Properties predicted by machine learning for real and hypothetical materials.

formula	symmetry	case	method	remark	result
SmBi₂O₄Cl	P4/mmm, No. 123	at T = 300 K	ML-r2SCAN	-	isotopically pure lattice thermal conductivity 6.3 W/(m K)
Sr₅Rh₁₄P₁₀	Fmmm, No. 69	-	ML-PBEsol	-	resistivity at 300 K 85 μΩ cm
CaSnO₃–BaₓCa₁₋ₓSnO₃ (x = 0.5) heterointerface, strained to SrTi₀.₇₅Ge₀.₂₅O₃ (001)	-	-	an ML model of a dielectric-dependent hybrid + SOC	this method failed a lab check	hole barrier from the first layer into the second -0.07 eV
TaNi₂ deposited on InP(100)	-	-	ML-r2SCAN	-	interface energy 0.49 J/m²
lithium fluorosilicate	P321, No. 150	-	ML-r2SCAN	-	electronic permittivity by r2SCAN 1.96
monolayer PdSe2 on NbS2	-	-	ML-r²SCAN+rVV10 with HSE06 band edges	this method failed a lab check	electron barrier 1.81 eV
SrCa2Sc2Te3Se3	P321	at 300 K	ML-r²SCAN+rVV10	-	isotopically pure lattice thermal conductivity 2.55 W/(m K)
KPaTeO6	Imma	-	ML-r2SCAN	-	electron effective mass 1.58 m_e